SrLaMgTaO6 (Cm), at 300 K
functional: ML-r2SCAN meta-GGA
isotopically pure lattice thermal conductivity: 3.09 W/(m K)

Mg3SeS2 (Cc, #9)
functional: ML-r2SCAN meta-GGA
mean lattice thermal conductivity with one isotope of each element at 300 K by the Boltzmann equation in r2SCAN: 14.4 W/(m K)

C6H8BrNO (P21/c, #14)
functional: ML-r2SCAN meta-GGA
mean lattice thermal conductivity with one isotope of each element at 300 K by the Boltzmann equation in r2SCAN: 1.21 W/(m K)

RbTaH2Cl8 (P-1, #2)
functional: ML-r²SCAN+rVV10
mean lattice thermal conductivity with one isotope of each element at 300 K by the Boltzmann equation in r2SCAN: 0.50 W/(m K)

MgZrOsSn (Pc), at 300 K
functional: ML-r2SCAN meta-GGA
isotopically pure lattice thermal conductivity: 5.3 W/(m K)

Cs2Na2Ag2In5GaTe12 (C2/c, #15), temperature: 300
functional: ML-r2SCAN meta-GGA
mean lattice thermal conductivity with one isotope of each element at 300 K by the Boltzmann equation in r2SCAN: 0.243 W/(m K)

Zn2Sn2PAs3 (C2, #5), 300 K
functional: ML-r²SCAN+rVV10
isotopically pure lattice thermal conductivity: 18.8 W/(m K)

C14H21NO (P21, #4), 300 K
functional: ML-r2SCAN meta-GGA
isotopically pure lattice thermal conductivity: 1.42 W/(m K)

Cs2ReClF5 (P2/c)
functional: ML-r2SCAN meta-GGA
mean lattice thermal conductivity with one isotope of each element at 300 K by the Boltzmann equation in r2SCAN: 0.60 W/(m K)

AgFeCr4Se8 (F-43m), at 300 K
functional: ML-r2SCAN meta-GGA
isotopically pure lattice thermal conductivity: 6.2 W/(m K)

Zn6Sn2Pt4Pb3O24 (Cc, #9), 300 K
functional: ML-r2SCAN meta-GGA
isotopically pure lattice thermal conductivity: 5.3 W/(m K)

CdInPS (P3m1, #156), 300 K
functional: ML-r²SCAN+rVV10
isotopically pure lattice thermal conductivity: 20.3 W/(m K)

Sr3ThS7 (Imm2), at 300 K
functional: ML-r2SCAN meta-GGA
isotopically pure lattice thermal conductivity: 2.33 W/(m K)

Sr5La3Y2Mg5Nb5O30 (P-1, #2), temperature: 300
functional: ML-r2SCAN meta-GGA
mean lattice thermal conductivity with one isotope of each element at 300 K by the Boltzmann equation in r2SCAN: 2.46 W/(m K)

FrGaPo2Te2S4 (Cmm2), temperature: 300
functional: ML-r²SCAN+rVV10
mean lattice thermal conductivity with one isotope of each element at 300 K by the Boltzmann equation in r2SCAN: 0.58 W/(m K)

K2CuOsO6 (I4/mmm), at 300 K
functional: ML-r²SCAN+U
isotopically pure lattice thermal conductivity: 3.7 W/(m K)

Ra2Cu2O5 (Pna21), at 300 K
functional: ML-r2SCAN meta-GGA
isotopically pure lattice thermal conductivity: 2.36 W/(m K)

GeSSe (P21/m, #11), 300 K
functional: ML-r²SCAN+rVV10
isotopically pure lattice thermal conductivity: 5.1 W/(m K)

sulvanite-type copper tantalum telluride, 300 K
functional: ML-r2SCAN meta-GGA
isotopically pure lattice thermal conductivity: 4.9 W/(m K)

LaVCo2Sb2 (Pmn21, #31), 300 K
functional: ML-r2SCAN meta-GGA
isotopically pure lattice thermal conductivity: 4.8 W/(m K)

TiSiRhSeS4 (P21, #4)
functional: ML-r2SCAN meta-GGA
mean lattice thermal conductivity with one isotope of each element at 300 K by the Boltzmann equation in r2SCAN: 7.9 W/(m K)

AgGeSiP3 (Cc, #9), 300 K
functional: ML-r2SCAN meta-GGA
isotopically pure lattice thermal conductivity: 7.4 W/(m K)

ZnInAlTeSe3 (P1, #1), 300 K
functional: ML-r²SCAN+rVV10
isotopically pure lattice thermal conductivity: 5.8 W/(m K)

Al3As2P (I-4m2, #119), temperature: 300
functional: ML-r2SCAN meta-GGA
mean lattice thermal conductivity with one isotope of each element at 300 K by the Boltzmann equation in r2SCAN: 59 W/(m K)

Ca4Te2SeS (R3, #146), 300 K
functional: ML-r²SCAN+rVV10
isotopically pure lattice thermal conductivity: 2.54 W/(m K)

Be3PoTe2 (P3m1), temperature: 300
functional: ML-r²SCAN+rVV10
mean lattice thermal conductivity with one isotope of each element at 300 K by the Boltzmann equation in r2SCAN: 62 W/(m K)

Al3AsTe3 (Amm2, #38), temperature: 300
functional: ML-r²SCAN+rVV10
mean lattice thermal conductivity with one isotope of each element at 300 K by the Boltzmann equation in r2SCAN: 6.7 W/(m K)

NbAs2S6 (P1), at 300 K
functional: ML-r²SCAN+rVV10
isotopically pure lattice thermal conductivity: 2.22 W/(m K)

SrFeSi4O10 (Pmm2, #25), 300 K
functional: ML-r²SCAN+U
isotopically pure lattice thermal conductivity: 1.72 W/(m K)

GdBiV5O14(PO4) (P1, #1)
functional: ML-r²SCAN+rVV10
mean lattice thermal conductivity with one isotope of each element at 300 K by the Boltzmann equation in r2SCAN: 1.21 W/(m K)

Mg2SrIn2O6 (I4/mmm), at 300 K
functional: ML-r2SCAN meta-GGA
isotopically pure lattice thermal conductivity: 4.7 W/(m K)

GeAl2Se2S2 (Pmc21, #26), 300 K
functional: ML-r2SCAN meta-GGA
isotopically pure lattice thermal conductivity: 6.0 W/(m K)